Compound  Symmetry  System  Method  Remark  Defect formation energy E^f for a mid-gap Fermi level [eV]
orthorhombic Sc₂Mo₃O₁₂  -  manganese replacing scandium, at the defect's most favorable μ limit  ML-r2SCAN with HSE06 band edges  further charges may be stable  0.3
hexagonal molybdenum telluride (MoTe₂)  P6̄m2  tungsten replacing molybdenum, at the defect's most favorable μ limit  ML-r2SCAN+rVV10 with HSE06 band edges  further charges may be stable  0.1
orthorhombic CdGeAsP  I2₁2₁2₁  silicon at an interstitial site, at the defect's most favorable μ limit  ML-r2SCAN with HSE06 band edges  further charges may be stable  3.3
elpasolite Rb₂NaScF₆  -  fluorine vacancy, at the defect's most favorable μ limit  ML-r2SCAN with HSE06 band edges  further charges may be stable  -1.3